A fitted model's guesses for materials that may not exist

RbDyO2 (0001) with a CuAl (11-2) overlayer was studied in ML-r2SCAN+rVV10 (remark: this method failed a lab check), where its ideal work of separation (W_sep) equals 0.38 J/m2.
Within ML-r2SCAN+rVV10 with HSE06 band edges, Br on Se's site in Mg2TeSe [I-42d] (remark: further charges may be stable) is found to have a trap level Et − Ev (+/0) of 3.15 eV.
Within ML-r²SCAN, the V_Ti^{0} defect in Fe2Pd8TiY [Pnma, no. 62] (Ti-rich) is found to have a formation energy of 2.87 eV.
The (010) surface of Sc3RhSn [Cmcm] was studied in ML-r²SCAN, where its surface energy γ equals 1.05 J/m2.